{"compound": "Y2Mn2O3S2", "space_group": "P21/c, No. 14", "method": "ML-r²SCAN", "electron density of states mass [m_e]": 2.5}
{"compound": "RbTlCeF6", "space_group": "P42nm, No. 102", "method": "ML-r²SCAN", "electron density of states mass [m_e]": 45}
{"compound": "CaZrV4Ge2O13", "space_group": "I41cd, No. 110", "method": "ML-r2SCAN+U", "electron density of states mass [m_e]": 9}
{"compound": "HgAl2S4", "space_group": "R-3c", "method": "ML-r2SCAN+rVV10", "electron density of states mass [m_e]": 0.3}